ML-r2SCAN meta-GGA predicts that Y3Cr4O16F (space group Aea2) has a static εr of 9.4.

ML-r2SCAN meta-GGA gives Rh2CrMn (space group P4_2/mmc) a modulus of rigidity of 96 GPa.

ML-r2SCAN+rVV10 with HSE06 band edges predicts that the SnO2(100)/tetragonal GeO2(110) heterojunction has a valence band offset of SnO2 with respect to GeO2 of -0.35 eV.

ML-r2SCAN meta-GGA predicts that Zr20Nb5Al6N19 (space group Amm2) has a modulus of rigidity of 133 GPa.

ML-r2SCAN+rVV10 predicts that RbSeH (space group I4/m) (remark: without LO-TO splitting) has a highest Γ-point phonon frequency of 2383 cm⁻¹.

ML-HSE06 hybrid DFT gives amorphous Ta73Si27 oxide (remark: a learned potential made the glass) an estimated gap with tail states of 4.80 eV.

ML-r2SCAN with hybrid band edges predicts that amorphous Si0.7In0.3O1.85 on GaN (remark: a learned potential made the glass; this method failed a lab check) has a conduction band discontinuity (Si0.7In0.3O1.85 minus GaN) of 1.16 eV.

ML-r2SCAN meta-GGA gives TiPd9Sb2 (space group P4/mmm) a heat of formation of -0.43 eV atom⁻¹.